Surrogate-model predictions

- fluorite CaF2, vacancy-assisted Cl on F sites (with V_F), q = +3: ML-predicted HSE06 migration barrier 1.75 eV
- LiTaO3, +1 state of In in interstitial configuration, rhombohedral: surrogate HSE06 hopping barrier for long-range diffusion 1.07 eV